Compound; Symmetry; Method; Elastic stiffness constant C13 [GPa]
Pt-Ni-Zn compound PtNi2Zn2; R-3m; ML-r2SCAN; 105
lanthanum indium carbide (La3InC3); P4/mmm; ML-r2SCAN; 43
Rh4Pd2B3; Amm2; ML-r2SCAN; 189
Y-Hf-Ga compound Y3HfGa4; P4/mmm; ML-r2SCAN; 65
MgSnAsP; P-1; ML-r2SCAN; 38
barium copper rhodium oxide (Ba7CuRh2O2); I4/mmm; ML-r²SCAN+rVV10; 24
palladium platinum silicide (Pd2PtSi2); C2/m; ML-r2SCAN; 140
Ba-Pd-In compound BaPd2In3; Cmcm; ML-r2SCAN; 47
Ba-Mg-In compound Ba2MgIn3; Cmmm; ML-r2SCAN; 20
Ho3GaO6; Cmc21; ML-r2SCAN; 97
EuAl3(LuO3)4; C2; ML-r²SCAN and HSE06; 128
BaZrCo2Ga; Imm2; ML-r2SCAN; 47
Sr-Y-Ir compound Sr2YIr; P4mm; ML-r2SCAN; 17
Sr3LaYS3O3; P21/m; ML-r²SCAN+rVV10; 41
Bi3Mn4O12(NO3) (bismuth manganese oxynitrate); P312; ML-r²SCAN+U+rVV10; 56
Zr3ZnAsN; P-3m1; ML-r2SCAN; 91